Tl₄NpS₄ in C2/m, T = 300 K by ML-r2SCAN+rVV10 -> lattice thermal diffusivity 0.46 mm²/s
Sr₂Ga₃FeO₈ in Cc, T = 300 K by ML-r2SCAN -> lattice thermal diffusivity 0.77 mm²/s
MgSi(BS₃)₂ in R-3, T = 300 K by ML-r2SCAN -> lattice thermal diffusivity 4.3 mm²/s
CuMo₃O₆(AsO₄)₂ in P2₁/m, T = 300 K by ML-r2SCAN+U -> lattice thermal diffusivity 0.89 mm²/s
Ca₃AlRhO₆ in R-3c, T = 300 K by ML-r2SCAN+U -> lattice thermal diffusivity 1.84 mm²/s
MnZrSb₂O₈ in Cmmm, T = 300 K by ML-r2SCAN+U -> lattice thermal diffusivity 7.4 mm²/s
CaNiGeO4 in I-4, at 300 K by ML-r2SCAN -> lattice thermal diffusivity 2.20 mm²/s
Ba₄MgTe₅ in R-3m, T = 300 K by ML-r2SCAN+rVV10 -> lattice thermal diffusivity 1.42 mm²/s
AgInCr4Se8 in Pnma, at 300 K by ML-r2SCAN -> lattice thermal diffusivity 2.39 mm²/s
ordered KSi₀.₅Ge₀.₅Se₂ in I-42m, T = 300 K by ML-r2SCAN -> lattice thermal diffusivity 0.62 mm²/s
Dy₂TeSe₂ in Immm, T = 300 K by ML-r2SCAN+rVV10 -> lattice thermal diffusivity 3.21 mm²/s
GaZrF₇ in Pnma, T = 300 K by ML-r2SCAN -> lattice thermal diffusivity 0.96 mm²/s
ordered Cu₃Ta₀.₅Nb₀.₅Se₄ in P-4m2, T = 300 K by ML-r2SCAN+rVV10 -> lattice thermal diffusivity 2.81 mm²/s
Sr₂Ho₃O₈ in P-1, T = 300 K by ML-r2SCAN+U -> lattice thermal diffusivity 2.31 mm²/s
Sr₃VAs₃O in Pnma, T = 300 K by ML-r2SCAN+rVV10 -> lattice thermal diffusivity 2.23 mm²/s
Ra3Rh(CN)3 in P63/m, at 300 K by ML-r2SCAN -> lattice thermal diffusivity 1.31 mm²/s
Co(BrO₃)₂ in P2₁, T = 300 K by ML-r2SCAN -> lattice thermal diffusivity 0.86 mm²/s
Fr₃Ru₂Cl₉ in P6₃/mmc, T = 300 K by ML-r2SCAN+rVV10 -> lattice thermal diffusivity 0.53 mm²/s
SrNi(SO4)2 in R-3, at 300 K by ML-r2SCAN+U -> lattice thermal diffusivity 1.03 mm²/s
Ca₂ZnAs₂ in Cmc2₁, T = 300 K by ML-r2SCAN+rVV10 -> lattice thermal diffusivity 1.55 mm²/s
KTlAgBr₅ in P-1, T = 300 K by ML-r2SCAN+rVV10 -> lattice thermal diffusivity 0.280 mm²/s
C₁₄H₁₂Li₃I₂O₁₂ in P-1, T = 300 K by ML-r2SCAN+rVV10 -> lattice thermal diffusivity 0.83 mm²/s
La₃Nb₂Al₃Cr₂O₁₇ in P31m, T = 300 K by ML-r2SCAN -> lattice thermal diffusivity 1.10 mm²/s
BaCa2Hf3O9 in Pm, at 300 K by ML-r2SCAN -> lattice thermal diffusivity 1.13 mm²/s
Rb2TlSbF6 in R3, at 300 K by ML-r2SCAN -> lattice thermal diffusivity 0.287 mm²/s
ordered In₀.₈₇₅Ga₀.₁₂₅As in F-43m, T = 300 K by ML-r2SCAN+rVV10 -> lattice thermal diffusivity 12.2 mm²/s
InGa7Sb8 in P212121, at 300 K by ML-r2SCAN+rVV10 -> lattice thermal diffusivity 11.1 mm²/s
KAgMo₃O₁₀ in Pnma, T = 300 K by ML-r2SCAN+U -> lattice thermal diffusivity 0.44 mm²/s
Sr3BeZrN4 in Pnna, at 300 K by ML-r2SCAN -> lattice thermal diffusivity 1.61 mm²/s
KMgAuSe₂ in Cmme, T = 300 K by ML-r2SCAN+rVV10 -> lattice thermal diffusivity 0.45 mm²/s
Zn₂Te₃O₈ in P6₃mc, T = 300 K by ML-r2SCAN+U -> lattice thermal diffusivity 0.76 mm²/s
Na5IrRuF12 in Pm, at 300 K by ML-r2SCAN -> lattice thermal diffusivity 0.43 mm²/s